Machine-learning estimates, not calculations

{"compound": "Si", "system": "pair made of Bi at a substitutional site and vanadium at an interstitial site", "method": "ML-estimated HSE06", "remark": "shallow levels aren't counted", "trap depth Ec − Et (+/0) [eV]": 0.33}
{"compound": "c-In2O3", "system": "B–Si complex (BIn–SiIn)", "method": "ML-predicted HSE06", "pair binding energy (isolated defects minus complex) for B_In (q = +1) + Si_In (q = +1) → (B_In-Si_In) (q = +2) [eV]": 0.66}
{"compound": "GaSb", "space_group": "F-43m", "system": "Re migration by the vacancy mechanism, zinc-blende, on Ga's site, paired with a vacancy of Ga, charge +2", "method": "ML-estimated r²SCAN", "migration barrier [eV]": 1.9}
{"compound": "zinc selenide (ZnSe)", "system": "interstitial Ti diffusion, charge state +4", "method": "ML-estimated HSE06", "migration barrier [eV]": 1.77}